rhombohedral NiFe3Sb2(AsO4)6 [R3]
functional: ML-r²SCAN+U shifted to the HSE06 gap
no(589 nm): 2.02

Sr4SbTe2Cl [I4/mmm]
functional: ML-r²SCAN+rVV10 shifted to the HSE06 gap
no(589 nm): 2.77

hexagonal CsLiMgH4 [P6_3mc]
functional: ML-r²SCAN shifted to the HSE06 gap
no(589 nm): 1.82

hexagonal Ba3Pt2HfO9 [P6_3/mmc]
functional: ML-r²SCAN+U shifted to the HSE06 gap
no(589 nm): 2.23

rhombohedral Y3ScS6 [R-3]
functional: ML-r²SCAN shifted to the HSE06 gap
no(589 nm): 2.46

rhombohedral CsTlBr2 [R-3m]
functional: ML-r²SCAN+rVV10 shifted to the HSE06 gap
no(589 nm): 1.91

hexagonal KCeF4 [P6_222]
functional: ML-r²SCAN+U shifted to the HSE06 gap
no(589 nm): 1.48

tetragonal BaAg2I4 [I-42d]
functional: ML-r²SCAN+rVV10 shifted to the HSE06 gap
no(589 nm): 2.23